These calculated values have been blurred a little, so none is exact

CuAu-I ordered InGaAs2, substitutional Be impurity at the Ga site paired with a substitutional Zn impurity at the Ga site (Be_Ga–Zn_Ga), ordered mixed crystal; approximate hybrid DFT (HSE06) (remark: at or just beyond a band edge in HSE06); transition level (0/2-) above Ev -0.05 eV
theta-Al2O3 (C2/m), Hf on Al's site next to Si on Al's site; approximate hybrid DFT (HSE06); acceptor level (0/-) above Ev 6.16 eV
4H-carborundum, native C interstitial paired with N in an interstitial position (C_i–N_i); approximate hybrid DFT (HSE06) (remark: N_i can rearrange into a lower defect); E_bind (C_i^{+} + N_i^{0} ⇌ (C_i-N_i)^{+}, positive if bound) 3.94 eV
fluorite-type calcium difluoride, Cr_i diffusion, q = +3, unpaired electrons: 3; approximate DFT (r2SCAN); Em (3D) 2.38 eV
monoclinic HfO2 (P21/c), Sr on Hf's site next to Zr on Hf's site; approximate hybrid DFT (HSE06) (remark: the host may rearrange around Sr_Hf–Zr_Hf(+2); the host may rearrange around Sr_Hf(+2)); E_bind (Fermi level at the host's own trapped hole's level, positive if bound) -0.09 eV
diamond cubic elemental silicon (Fd-3m), H in an interstitial position paired with N in an interstitial position (H_i–N_i); approximate hybrid DFT (HSE06); E_bind (neutral pair from neutral constituents, positive if bound) 1.94 eV
cubic scandium sesquioxide (Ia-3), substitutional F impurity at the O site paired with a substitutional Zr impurity at the Sc site (F_O–Zr_Sc); approximate hybrid DFT (HSE06); E_bind (Fermi energy at the conduction band edge, positive if bound) 0 eV
bixbyite diindium trioxide (Ia-3), substitutional Zr impurity at the In site paired with a native O interstitial (Zr_In–O_i); approximate hybrid DFT (HSE06); E_bind (Fermi energy at mid-gap, positive if bound) 0.22 eV
HfZrO4 (hafnium zirconate) (Pc), substitutional W impurity at the Hf site paired with a Zr monovacancy (W_Hf–V_Zr), ordered mixed crystal; approximate hybrid DFT (HSE06) (remark: the host may rearrange around W_Hf–v_Zr(+1); a level of W_Hf–v_Zr may be missing); donor level (+/0) above Ev 1.44 eV
AlAs (F-43m), Be migration by the vacancy mechanism, zinc-blende, on Al's site, paired with a vacancy of Al, charge -4; approximate DFT (r2SCAN) (remark: The guest and the vacancy have formal charges of one sign, so they may repel, and be kept together only by the definition); Em (3D) 2.21 eV
zinc-blende InP (F-43m), C on P's site next to C on P's site; approximate hybrid DFT (HSE06); E_bind (C_P^{-} + C_P^{-} ⇌ (C_P-C_P)^{2-}, positive if bound) -0.59 eV
hexagonal lanthanum sesquioxide (P-3m1), substitutional C impurity at the O site (C_O); approximate hybrid DFT (HSE06) (remark: the host may rearrange around C_O(+6); C_O(+6) may not be converged; the host may rearrange around C_O(+4)); transition level (6+/4+) above Ev 2.82 eV
rutile tin(IV) oxide, Fe_i diffusion, q = +3, unpaired electrons: 5; approximate DFT (r2SCAN); [0 0 1] migration barrier 0.85 eV
rhombohedral lithium metatantalate, In_i diffusion, q = +3; approximate hybrid DFT (HSE06); migration barrier within the (0 0 1) plane 3.41 eV
wurtzite beryllium monoxide, S_i diffusion, q = -2; approximate DFT (r2SCAN); Em (3D) 3.81 eV
β-gallium sesquioxide (C2/m), substitutional Al impurity at the Ga site paired with a substitutional S impurity at the O site (Al_Ga–S_O); approximate hybrid DFT (HSE06); E_bind (neutral pair from neutral constituents, positive if bound) -0.44 eV
tetragonal strontium titanium trioxide (I4/mcm), Sr monovacancy paired with H in an interstitial position (V_Sr–H_i); approximate hybrid DFT (HSE06) (remark: sensitive to the host's soft mode; the perfect host can distort, which the reference lacks); E_bind (V_Sr^{2-} + H_i^{+} ⇌ (V_Sr-H_i)^{-}, positive if bound) 0.53 eV
β-Si3N4 (P63/m), Hf on Si's site; approximate hybrid DFT (HSE06) (remark: some electrons of Hf_Si(-2) may be the host's own); double acceptor level (-/2-) above Ev 5.49 eV
α-quartz silicon(IV) oxide, substitutional C impurity at the Si site paired with Li in an interstitial position (C_Si–Li_i); approximate hybrid DFT (HSE06) (remark: C_Si–Li_i can rearrange into a lower defect); acceptor level (0/-) above Ev 5.41 eV
zinc-blende boron nitride, O_i diffusion, q = 0; approximate DFT (r2SCAN); Em (3D) 1.92 eV
cubic zinc telluride, substitutional N impurity at the Te site paired with a Zn monovacancy (N_Te–V_Zn); approximate hybrid DFT (HSE06) (remark: N_Te–v_Zn can rearrange into a lower defect); E_bind (neutral pair from neutral constituents, positive if bound) 0.61 eV
orthorhombic disilicon dinitride oxide, Cr_i diffusion, q = +2, unpaired electrons: 4; approximate DFT (r2SCAN); [0 0 1] migration barrier 0.06 eV
MgO (Fm-3m), Ga on Mg's site next to N on O's site; approximate hybrid DFT (HSE06); E_bind (Ga_Mg^{+} + N_O^{+} ⇌ (Ga_Mg-N_O)^{2+}, positive if bound) -0.16 eV
wurtzite aluminium nitride (P63mc), substitutional Si impurity at the Al site paired with a N monovacancy (Si_Al–V_N); approximate hybrid DFT (HSE06); transition level (-/3-) above Ev 5.32 eV